{"formula": "(110)-oriented tetragonal InV6Ti3La5S22 surface", "sg": "I4/m", "xc": "ML-BEEF-vdW, on RPBE's structures", "adsorption energy of O by BEEF-vdW [eV]": -0.64}
{"formula": "amorphous As–Sb–Te–Se (6 at.% As, 31 at.% Sb, 20 at.% Te and 43 at.% Se)", "xc": "an ML model of a learned potential", "density [g/cm³]": 5.32}
{"formula": "Ba3ZnGe2O8", "sg": "P-3m1", "case": "(01-11) surface, from the bulk band edges", "xc": "ML-HSE06", "ionization potential [eV]": 5.47}
{"formula": "ReB2/BAs(001) Schottky contact", "xc": "ML-r2SCAN with HSE06 band edges", "remark": "this method failed a lab check", "electron barrier [eV]": 1.22}
{"formula": "cubic OsNbAs", "sg": "F-43m", "xc": "ML-HSE06", "estimated band gap [eV]": 0.82}
{"formula": "MoP/AlAs(001) Schottky contact", "xc": "ML-r2SCAN with HSE06 band edges", "remark": "this method failed a lab check", "electron barrier [eV]": 0.90}
{"formula": "(011)-oriented orthorhombic Ir6Co5V surface", "sg": "Immm", "xc": "ML-r²SCAN", "work function [eV]": 4.69}
{"formula": "amorphous HfLaSiON (20.8 at.% Hf, 13.6 at.% La, 8.1 at.% Si, 16.1 at.% O and 41.4 at.% N)", "xc": "ML-r2SCAN+rVV10", "remark": "a learned potential made the glass", "formation energy [eV/atom]": -2.14}
{"formula": "monoclinic C8H4ClN2OTl", "sg": "P21/c", "xc": "ML-r2SCAN+U", "mean electron effective mass [electron masses]": 4.5}
{"formula": "(011)-oriented orthorhombic YNaC3 surface", "sg": "Pmmn", "xc": "an ML model of the study of adsorption in HSE06+D4 (starting from r2SCAN's structures)", "adsorption energy of O by HSE06+D4 [eV]": -0.40}
{"formula": "(001)-oriented orthorhombic SnZn5La2 surface", "sg": "Cmcm", "xc": "ML-r²SCAN", "surface energy [J/m²]": 1.10}
{"formula": "(112)-oriented tetragonal AlAu2MgCa surface", "sg": "I-4m2", "xc": "ML-r²SCAN", "surface energy [J/m²]": 0.89}
{"formula": "YZn2ZrO4", "sg": "R-3m", "xc": "ML-r²SCAN", "shear modulus [GPa]": 42.4}
{"formula": "orthorhombic NbCu3O6", "sg": "Pmm2", "xc": "ML-r2SCAN and HSE06", "static dielectric constant": 18.5}
{"formula": "HgBa5P4", "sg": "Pbca", "xc": "ML-r2SCAN+rVV10", "formation energy [eV per atom]": -1.13}
{"formula": "monoclinic Ba6SeS5", "sg": "C2/m", "case": "C-for-S substitution (CS)", "xc": "ML-HSE06", "remark": "further charges may be stable", "transition level above valence band (0/-1) [eV]": 2.34}
{"formula": "orthorhombic Y2CsF8", "sg": "Cmmm", "xc": "ML-r²SCAN", "formation energy [eV per atom]": -3.79}
{"formula": "Ni3ScAlO6", "sg": "R3m", "xc": "ML-r²SCAN", "estimated band gap [eV]": 1.77}
{"formula": "rhombohedral HfAg3LiTeS3", "sg": "R3m", "xc": "ML-HSE06", "estimated band gap [eV]": 1.86}
{"formula": "cubic Au7Pd12AgLa4", "sg": "Fm-3m", "xc": "ML-r²SCAN", "estimated band gap [eV]": 0.00}
{"formula": "orthorhombic Al3CoHf", "sg": "Pnma", "xc": "ML-r²SCAN", "formation energy [eV per atom]": -0.44}
{"formula": "monoclinic Ni6Ru5Sc", "sg": "C2/m", "xc": "ML-r²SCAN", "plasma frequency [eV]": 3.45}
{"formula": "tetragonal Ti2Y2O5Se2", "sg": "I4/mmm", "case": "Se–Ti antisite pair, charge: 0", "xc": "ML-r²SCAN", "energy to exchange two nearby atoms [eV]": 6.97}
{"formula": "Fm-3m Co2MnAl(111) on Pa-3 MgSe2(110)", "xc": "ML-r2SCAN+rVV10", "remark": "this method failed a lab check", "work of separation [J/m²]": 2.81}